Approximate values from a learned model for known or invented materials (not first-principles results).

Task: estimate the ML-r2SCAN+U result for Mg3MnO4 (I4/mmm) (remark: without LO-TO splitting).
Answer: maximum zone-center phonon frequency (no LO-TO splitting) 562 cm⁻¹

Task: estimate the ML-r2SCAN+U result for the Al2CoGaO6(21-34) surface (#148) (from the bulk band edges).
Answer: E_vac − E_VBM 7.38 eV

Task: estimate the ML-r2SCAN+rVV10 result for the Sr4Sb2O(213) surface (#139) (from the bulk band edges).
Answer: E_vac − E_VBM 2.68 eV

Q: What does ML-r2SCAN+rVV10 give for ordered K2Cd0.5Hg0.5Br2Cl2 (#14)?
A: The valence-band hole effective mass is 4.4 m₀.

Q: What does ML-r2SCAN meta-GGA give for an ErPt2 contact to zinc selenide (001)?
A: The specific interfacial energy is 0.09 J m⁻².

Task: estimate the ML-r2SCAN+rVV10 with HSE06 band edges result for Fm-3m CsH(100) on Fm-3m ScN(100).
Answer: valence-band offset (CsH minus ScN) -1.66 eV

Q: What does ML-HSE06 hybrid DFT give for AgUO2(TaO3)3 (#59)?
A: The ion-clamped dielectric constant is 4.62.

Task: estimate the ML-HSE06 hybrid DFT result for NiSe (#84).
Answer: predicted Eg 0.25 eV

Task: estimate the ML-HSE06 hybrid DFT result for Rb2Ba(SeO4)2 (#44).
Answer: ion-clamped dielectric constant 2.48

Task: estimate the ML-HSE06+SOC result for the Al0.5Ga0.5As/In0.0625Al0.4375Ga0.5As heterojunction, strained to GaAs (001) (remark: this method failed a lab check).
Answer: valence-band offset (Al0.5Ga0.5As minus In0.0625Al0.4375Ga0.5As) -0.07 eV

Task: estimate the ML-r2SCAN+rVV10 result for 1L-BiOI contacted by zinc (0001).
Answer: unrelaxed work of adhesion 0.32 J m⁻²

Q: What does ML-r2SCAN meta-GGA give for a pair of Na_O and O_Na antisite defects in Na2Sc3O20 (#166) (charge: 0)?
A: The formation energy of a pair of neighbouring anti-site defects is 1.32 eV.

Task: estimate the ML-r2SCAN+D4 result for Sb2WO5I6 (C2).
Answer: shear modulus 10.3 GPa

Task: estimate the ML-r2SCAN+rVV10 with HSE06 band edges result for the platinum digermanide (010) [Pnnm]/antimony telluride (0001) [R-3m] contact (remark: this method failed a lab check).
Answer: Schottky barrier to the conduction band -0.22 eV

Q: What does ML-r2SCAN+rVV10 give for a film of silver (111) on Ti-terminated titanium diboride (0001) (remark: this method failed a lab check)?
A: The ideal work of separation is 3.38 J m⁻².

Task: estimate the ML-r2SCAN+rVV10 result for Pmc21 ScAlN2(110) [wurtzite (10-10)] on P42/mnm ZnSb2O6(100) (remark: this method failed a lab check).
Answer: ideal work of separation 2.38 J m⁻²